Machine-learning estimates for known or invented materials (not calculations)

ML-HSE run on rhombohedral chromium hafnium titanium oxide (CrHfTiO7) in R-3m finished: electronic permittivity = 4.16